Task: estimate the ML-DFT-r2SCAN result for a dilute solid solution of platinum in Bi (Fm-3m).
Answer: solution energy relative to the elemental solute 0.28 eV

Task: estimate the ML-DFT-r2SCAN result for a dilute Rh solute in Mn (P4132).
Answer: solution energy relative to the elemental solute -0.98 eV

Task: estimate the ML-DFT-r2SCAN result for a dilute solid solution of aluminum in Pt.
Answer: solution energy relative to the elemental solute -2.96 eV

Task: estimate the ML-DFT-r2SCAN result for a dilute Ga solute in Sc (Fm-3m).
Answer: solution energy relative to the elemental solute -1.29 eV